## Cs2Tl2CdCl6 (C2/m)
ML-r²SCAN+rVV10 shifted to the HSE06 gap results
Abbe no.: 26.0

## Ti2FeGe (Fm-3m)
ML-r2SCAN results
cohesive energy (E_coh): 4.79 eV atom⁻¹

## Ga5As2P2Pd3 (R3)
ML-r2SCAN results
imaginary part of the dielectric function at 633 nm: 15.0

## V2Sb2S7 (Imm2)
ML-r²SCAN+rVV10 results
cohesive energy per atom with spin-orbit coupling (SOC): 3.96 eV atom⁻¹

## Mg2PtAg (Fm-3m)
ML-r2SCAN results
real part of the relative permittivity at 633 nm: -15.2

## IrAu2Fe (P4/mmm)
ML-r2SCAN results
real part of the relative permittivity at 633 nm: -7.7

## Ba2Ti7Bi14O36 (Cmcm)
ML-r2SCAN results
vibrational contribution to the free energy at 100 K: 51.4 meV/atom

## La2Ir2Al (C2/c)
ML-r2SCAN results
maximum plasma energy ħω_p: 2.58 eV

## Ni3Sc2 (R-3m)
ML-r2SCAN results
C12: 102 GPa

## HfIr6InB (F-43m)
ML-r2SCAN results
D_calc: 18.5 g/cm³

## orthorhombic Ag2SO4(111) deposited on tetragonal MgF2(101)
ML-r²SCAN+rVV10 with HSE06 band edges results
conduction band step from MgF2 to Ag2SO4: -3.07 eV

## La4InGa2Ir (C2/m)
ML-r2SCAN results
unscreened Drude ħω_p: 2.55 eV

## NaScSnO4 (P1)
ML-r²SCAN+rVV10 results
cohesive energy (E_coh): 5.51 eV atom⁻¹

## Ge2TeSe (R3m)
ML-r²SCAN+rVV10 results
C11: 83 GPa

## La3Mg (P6_3/mmc)
ML-r2SCAN results
imaginary part of the dielectric constant due to interband transitions at 3 eV: 7.9

## K3VSe4 (I-42m)
ML-r²SCAN+rVV10 and r²SCAN results
stabilisation energy of the electron polaron: 62 meV

## LaY3Ru4O12 (Im-3)
ML-r2SCAN results
vibrational contribution to the free energy at 200 K: 51.1 meV/atom

## BiMgGaSe4 (Imma)
ML-r2SCAN results
Poisson's coefficient ν: 0.315

## BaZn4P2 (Cmmm)
ML-r2SCAN results
unscreened plasma energy (minimum over polarisation directions): 2.72 eV

## Li2CdSiTe2S2 (C2), point defect Vac_{Li}, at the chemical potential limit most favorable to the defect
ML-r²SCAN with HSE06 band edges results
remark: further charges may be stable
E_f(q = 0, EF = E_VBM): 1.24 eV

## MoAu3Zn2 (P4/mmm)
ML-r2SCAN results
C12: 122 GPa

## MgNiAl (Imma)
ML-r2SCAN results
spectral width of the hyperbolic regime: 0.000 eV

## Cs4HfS4 (I-42m), point defect S_{i}, at the chemical potential limit most favorable to the defect
ML-r²SCAN+rVV10 with HSE06 band edges results
remark: further charges may be stable
E_f(q = +2, EF = E_VBM): 0.15 eV

## YScO3 (Ibca), point defect H_{i}, at the chemical potential limit most favorable to the defect
ML-r²SCAN with HSE06 band edges results
remark: further charges may be stable
E_f(q = +1, EF = E_VBM): -2.09 eV